These calculated values have been blurred a little, so none is exact.

The impurity energy in bulk Si0.75Ge0.25 relative to bulk silicon that approximate r2SCAN assigns to Pb in place of Ge or Si at the interface of Si0.75Ge0.25 on Si(110) (1.19×10¹⁴ per cm²) (remark: the alloy is an ordered stand-in) is 0.02 eV.
Property: impurity energy in bulk Si0.75Ge0.25 relative to bulk silicon; system: the Si0.75Ge0.25/Si(110) heterojunction with Te on an interfacial Ge or Si site (1.19×10¹⁴ atoms/cm²) (remark: the alloy is an ordered stand-in); approximate HSE06 value: about 0.00 eV.
Using approximate r2SCAN, we find that the transfer energy from bulk Si to bulk Ge for Tl substituting for Ge or Si at the Ge/Si(110) heterointerface (1.59×10¹⁴ atoms/cm²) is -0.4 eV.
Density functional theory with approximate HSE06 puts the impurity energy difference (In0.5Al0.5P bulk minus In0.5Ga0.5P bulk) for interfacial P-site Sb in the In0.5Al0.5P/In0.5Ga0.5P(001) heterostructure (1.55×10¹⁴ atoms/cm²) at 0.09 eV.
The approximate r2SCAN number for the transfer energy from bulk Si to bulk Ge of Sb substituting for Ge or Si at the Ge/Si(111) heterointerface (1.95×10¹⁴ atoms/cm²) is about 0.32 eV.
Applied to an interstitial hydrogen atom at the interface of AlN grown on (0001)-oriented GaN (2.85×10¹⁴ atoms/cm²), approximate r2SCAN gives the impurity energy difference (AlN bulk minus GaN bulk) as -0.06 eV.
For Si0.5Ge0.5 on Ge(001) with a substitutional Sb impurity (Ge or Si site) at the interface (1.55×10¹⁴ atoms/cm²) (remark: the alloy is an ordered stand-in), the approximate r2SCAN impurity energy in bulk Si0.5Ge0.5 relative to bulk germanium is -0.2 eV.
The short answer is that the approximate r2SCAN impurity energy difference (In0.5Al0.5As bulk minus InP bulk) for the Mn-on-Al or Mn-on-In substitutional defect at the interface of In0.5Al0.5As on (001) InP (1.43×10¹⁴ atoms/cm²) is about -0.08 eV.
The approximate HSE06 impurity energy in bulk Si0.75Ge0.25 relative to bulk silicon for the Si0.75Ge0.25/Si(110) heterojunction with Sb on an interfacial Ge or Si site (1.19×10¹⁴ atoms/cm²) (remark: the alloy is an ordered stand-in) is about 0.04 eV.
With exchange and correlation described by approximate r2SCAN, the impurity energy in bulk Si0.5Ge0.5 relative to bulk silicon for the Si0.5Ge0.5/Si(001) heterojunction with Al on an interfacial Ge or Si site (1.69×10¹⁴ atoms/cm²) (remark: the alloy is an ordered stand-in) is -0.36 eV.
Note that the approximate r2SCAN transfer energy from bulk Si to bulk Ge for Pb substituting for Ge or Si at the Ge/Si(111) heterointerface (1.95×10¹⁴ atoms/cm²) is 0.09 eV.
